# Predictions of a model fitted to DFT

| formula | space group | case | theory | remark | result |
|---|---|---|---|---|---|
| Ge2Sb | #141 | - | ML-r2SCAN+rVV10, from the Fermi surface | - | ⟨ω_p⟩ 5.9 eV |
| NiSrO2 | #63 | (130) facet | an ML model of the study of adsorption in HSE06 (starting from r2SCAN's structures) | - | adsorption energy E_ads of OH calculated with the HSE06 hybrid functional 0.2 eV |
| Ca4SnGe3Se8 | Cm | - | ML-r2SCAN+rVV10 | - | hole effective mass m_p* 0.27 mₑ |
| Ag4Sc5Si | #123 | - | ML-r2SCAN meta-GGA | - | predicted band gap 0.0 eV |
| Ti2HfGeN2 | #194 | (10-10) facet | ML-r2SCAN meta-GGA | - | work function Φ 3.2 eV |
| bilayer MnSb2Te4 | - | - | ML-r2SCAN+rVV10 | this method failed a lab check | ideal work of separation 0.31 J/m^2 |
| Bi3Ga on amorphous Al2O3 | - | - | ML-r2SCAN meta-GGA | a learned potential made the glass | unrelaxed work of separation 0.3 J/m^2 |
| Ti5Ir3 | Cmmm | (221) surface | ML-RPBE | - | RPBE ΔE_ads(*N) -2.4 eV |
| P-31m CdAs2O6(10-10)/Ama2 Sr2SnS4(010) junction | - | - | ML-r2SCAN+rVV10 with HSE06 band edges | - | valence band lineup (CdAs2O6 measured from Sr2SnS4) -2.7 eV |
| V2SiO5 | #70 | neutral vacancy on the Si sublattice, Si-rich limit | ML-r2SCAN+U | - | formation energy E_f 7.6 eV |
| ZrC2O5 | #2 | - | ML-HSE06+D3 | - | formation energy -2.0 eV/atom |
| RbIO4 | I41/a | - | ML-r2SCAN meta-GGA | - | ε_∞ 2.6 |